4H-type SiC(11−20) covered by K(110) | ML-r²SCAN+rVV10 (remark: this method failed a lab check) | work of separation (WoS): 0.98 J m⁻²
VSi-terminated V3Si(001) covered by In(101) | ML-r²SCAN+rVV10 (remark: this method failed a lab check) | work of separation (WoS): 2.44 J m⁻²
Nb(110) on Ta-ended TaN(0001) (ε-TaN structure) | ML-r²SCAN+rVV10 (remark: this method failed a lab check) | work of separation (WoS): 5.54 J m⁻²
tetragonal zirconia-type HfO2(001) covered by Fe(110) | ML-r²SCAN+rVV10 (remark: this method failed a lab check) | work of separation (WoS): 1.79 J m⁻²
Zn(0001) on NaTaO3(120) (orthorhombic perovskite structure) | ML-r²SCAN+rVV10 (remark: this method failed a lab check) | work of separation (WoS): 0.42 J m⁻²
NaTaO3(001) covered by Bi(0001) | ML-r²SCAN+rVV10 (remark: this method failed a lab check) | work of separation (WoS): 0.30 J m⁻²
WSi2(001) covered by Ni(001) | ML-r²SCAN+rVV10 (remark: this method failed a lab check) | work of separation (WoS): 4.76 J m⁻²
La2SiO5(100) covered by Bi(0001) | ML-r²SCAN+rVV10 (remark: this method failed a lab check) | work of separation (WoS): 0.40 J m⁻²
MoSi2(001) covered by TiN(001) | ML-r²SCAN+rVV10 (remark: this method failed a lab check) | work of separation (WoS): 1.86 J m⁻²
CeO2(110) covered by Ga(010) | ML-r²SCAN+rVV10 (remark: this method failed a lab check) | work of separation (WoS): 1.46 J m⁻²
BaWO4(001) covered by Pd(111) | ML-r²SCAN+rVV10 (remark: this method failed a lab check) | work of separation (WoS): 0.74 J m⁻²
Ti2N(111) covered by Au(001) | ML-r²SCAN+rVV10 (remark: this method failed a lab check) | work of separation (WoS): 2.93 J m⁻²